Task: estimate the ML-r²SCAN+rVV10 result for C8H17Br3O5 in P21, no. 4.
Answer: electron effective mass 6 m_e

Q: What does ML-r²SCAN+U give for Fe2AlCrO6 in Pna21, no. 33?
A: The electron effective mass is 13 m_e.

Q: What does ML-r²SCAN give for Rb2Si(SO4)2·2H2O in P21/c, no. 14?
A: The electron effective mass is 0.5 m_e.

Q: What does ML-r²SCAN give for TlRh5S8 in P-1, no. 2?
A: The electron effective mass is 1.4 m_e.

Q: What does ML-r²SCAN+rVV10 give for C14H12Fe2N2O6 in P21/c, no. 14?
A: The electron effective mass is 15 m_e.

Task: estimate the ML-r²SCAN+U result for Ag2MnV2O7 in P-421m, no. 113.
Answer: electron effective mass 5 m_e

Q: What does ML-r²SCAN give for Ni3Mo2O8(TeO3) in C2/c, no. 15?
A: The electron effective mass is 8 m_e.

Task: estimate the ML-r²SCAN+rVV10 result for KMnZnBr5 in C2/c, no. 15.
Answer: electron effective mass 0.4 m_e

Q: What does ML-r²SCAN give for Be7HgPo4Te4 in C2, no. 5?
A: The electron effective mass is 0.5 m_e.

Task: estimate the ML-r²SCAN+rVV10 result for CeScO2Br2 in P4mm, no. 99.
Answer: electron effective mass 2.7 m_e

Task: estimate the ML-r²SCAN+rVV10 result for Cs12Sb2As6H27Cl9 in P21/c, no. 14.
Answer: electron effective mass 1.6 m_e

Task: estimate the ML-r²SCAN+rVV10 result for In5AsP4 in P21, no. 4.
Answer: electron effective mass 0.07 m_e

Task: estimate the ML-r²SCAN result for MgPbO3 in R3c, no. 161.
Answer: electron effective mass 0.27 m_e

Task: estimate the ML-r²SCAN, without spin-orbit coupling, over all directions result for TiSnO4 in Cm, no. 8.
Answer: electron effective mass 1.4 m_e

Task: estimate the ML-r²SCAN+rVV10 result for C11H10CrO3 in P21/m, no. 11.
Answer: electron effective mass 8 m_e

Task: estimate the ML-r²SCAN+rVV10 result for C18H10Cl6N4 in C2/c, no. 15.
Answer: electron effective mass 5 m_e